Calculated results with some random noise added

Compound; Symmetry; Case; Theory; Remark; Migration barrier (in all three dimensions) [eV]
CSi; F-43m; bromine diffusing interstitially, 3C, charge state -1; approximate r²SCAN; The final single points moved r2SCAN's barrier by -0.14 eV, so it depends on the k-points, or on which electronic state a run finds; 1.3